# Predictions of a model fitted to DFT for real and hypothetical materials (not calculations)

At the ML-r²SCAN level, NiAl4Ge2 (I4/mmm) shows a largest atomic moment of 0.23 μB.